# Estimates from a network trained on simulations

ML-r²SCAN and r²SCAN+rVV10 predicts that BiGaS3 in Ama2 has a static dielectric constant of 16.
ML-r²SCAN gives Al–Mg–O–N glass (41.7 at.% Al, 3.1 at.% Mg, 34.2 at.% O and 21 at.% N) (remark: a learned potential made the glass) a predicted gap with tail states of 2.8 eV.